Machine-learning estimates, not calculations

{"formula": "GeO2", "sg": "P42/mnm", "case": "+4 state of interstitially diffusing C, rutile", "xc": "surrogate HSE06", "long-range migration barrier [eV]": 1.25}
{"formula": "SrTiO3", "sg": "I4/mcm", "case": "Al_i [+1], tetragonal", "xc": "ML-predicted r2SCAN", "rate-limiting migration barrier [eV]": 1.25}
{"formula": "bcc Nb", "case": "Br_Nb with a neighbouring V_Nb", "xc": "ML-r2SCAN", "long-range migration barrier [eV]": 1.14}
{"formula": "rhombohedral LaAlO3", "case": "Pd interstitial [0]", "xc": "ML-predicted HSE06", "migration barrier [eV]": 1.09}
{"formula": "Al2O3", "sg": "C2/m", "case": "chromium migration by the interstitial mechanism, θ-phase, charge +2", "xc": "surrogate HSE06", "rate-limiting migration barrier [eV]": 0.73}
{"formula": "ZnTe", "sg": "F-43m", "case": "W migration by the interstitial mechanism, zinc-blende, charge +2", "xc": "surrogate r2SCAN", "migration barrier [eV]": 1.25}
{"formula": "TiO2", "case": "Mn on Ti moving with a neighbouring V_Ti [-3], anatase", "xc": "surrogate r2SCAN", "rate-limiting migration barrier [eV]": 2.49}
{"formula": "YOF", "case": "+3 state of Ru interstitial, rhombohedral", "xc": "surrogate r2SCAN", "migration barrier [eV]": 2.25}
{"formula": "Y2O3", "sg": "Ia-3", "case": "interstitially diffusing Na, q = +1, bixbyite", "xc": "ML-estimated HSE06", "rate-limiting migration barrier [eV]": 1.39}
{"formula": "Si3N4", "sg": "P63/m", "case": "Hf interstitial with charge +4, β-phase", "xc": "ML-HSE06", "rate-limiting migration barrier [eV]": 0.68}
{"formula": "CdTe", "sg": "F-43m", "case": "diffusing C interstitials [+2], zinc-blende", "xc": "ML-predicted HSE06", "migration energy [eV]": 0.95}
{"formula": "rock-salt MgO", "case": "diffusing Te interstitials, q = +2", "xc": "ML-estimated r2SCAN", "activation energy for migration [eV]": 1.47}
{"formula": "C", "case": "substitutional F on the C sublattice diffusing with a C vacancy in the +1 charge state, diamond-cubic", "xc": "ML-r2SCAN", "migration energy [eV]": 5.58}
{"formula": "fcc Au", "case": "O on Au moving with a neighbouring V_Au", "xc": "ML-estimated r2SCAN", "long-range migration barrier [eV]": 0.54}
{"formula": "In2O3", "case": "Fe on interstitial sites in charge state +1, bixbyite", "xc": "ML-predicted r2SCAN", "hopping barrier for long-range diffusion [eV]": 0.61}
{"formula": "zinc-blende GaP", "case": "substitutional N on the P sublattice diffusing with a P vacancy in charge state +3", "xc": "surrogate r2SCAN", "rate-limiting migration barrier [eV]": 2.2}
{"formula": "In0.5Ga0.5As, with In and Ga in alternate (001) planes (the real alloy is mostly random)", "case": "Ti interstitial, q = +3", "xc": "estimated HSE06", "hopping barrier for long-range diffusion [eV]": 1.25}
{"formula": "SnO2", "case": "Pt interstitial carrying total charge +4, rutile", "xc": "ML-estimated r2SCAN", "long-range migration barrier [eV]": 1.46}
{"formula": "MoS2", "sg": "P63/mmc", "case": "interstitial W diffusion, bulk 2H, charge +1", "xc": "ML-HSE06", "migration enthalpy [eV]": 1.34}
{"formula": "Si", "sg": "Fd-3m, cubic", "case": "interstitial vanadium diffusion, diamond-cubic, q = -1", "xc": "surrogate HSE06", "migration barrier [eV]": 1.38}
{"formula": "HfO2", "sg": "P21/c", "case": "C in interstitial configuration in charge state 0, monoclinic", "xc": "surrogate HSE06", "energy barrier for diffusion (excluding formation) [eV]": 2.22}
{"formula": "SiC", "sg": "P63mc", "case": "vacancy-assisted Bi on C sites (with V_C) [-2], 4H", "xc": "ML-predicted r2SCAN", "long-range migration barrier [eV]": 4.51}
{"formula": "ZnS", "case": "interstitial Ge atoms, q = +4, zinc-blende", "xc": "surrogate HSE06", "migration barrier [eV]": 1.9}
{"formula": "yttrium aluminium garnet", "sg": "Ia-3d", "case": "vanadium interstitial migration, garnet, +2 charge state", "xc": "ML-estimated HSE06 hybrid DFT", "migration barrier [eV]": 1.14}
{"formula": "HfSiO4", "sg": "I41/amd", "case": "0 state of the interstitial S atom, zircon-type", "xc": "ML-estimated r2SCAN", "energy barrier for diffusion (excluding formation) [eV]": 0.55}
{"formula": "BeO", "case": "interstitial Ru atom [+2], wurtzite", "xc": "ML-estimated r2SCAN", "migration enthalpy [eV]": 2.11}
{"formula": "Ge", "sg": "Fd-3m", "case": "interstitial Sr diffusion, diamond-cubic, charge +2", "xc": "ML-HSE06", "migration enthalpy [eV]": 1.44}
{"formula": "SnO", "case": "Te(O) diffusing via V(O) in charge state +2, tetragonal", "xc": "ML-r2SCAN", "diffusion barrier [eV]": 1.86}
{"formula": "zinc-blende GaAs", "case": "vacancy-mediated P_As (V_As partner) in charge state +3", "xc": "surrogate HSE06", "migration enthalpy [eV]": 2.08}
{"formula": "α-quartz SiO2", "case": "Ga_int carrying total charge +1", "xc": "ML-estimated HSE06", "diffusion barrier [eV]": 0.2}
{"formula": "La2O3", "case": "Cl on O moving with a neighbouring V_O in charge state +3, hexagonal", "xc": "estimated r2SCAN", "hopping barrier for long-range diffusion [eV]": 1.36}
{"formula": "AlAs", "sg": "F-43m", "case": "Au in interstitial configuration with charge -1, zinc-blende", "xc": "ML-HSE06", "migration energy [eV]": 0.75}